Predictions of a model fitted to DFT (not first-principles results):

an ML model of a dielectric-dependent hybrid + spin-orbit coupling gives the Ba0.5Ca0.5Zr0.75Hf0.25O3/strontium zirconate interface on a (001) KTaO3 substrate (remark: this method failed a lab check) a valence band offset ΔE_v (positive if lower in the second layer) of 0.0 eV.

ML-r2SCAN predicts that Ni and Se on each other's sites in Ni7Se4 (space group P2_12_12, no. 18) (charge: 0) has an energy cost of swapping two nearby atoms of 2.8 eV.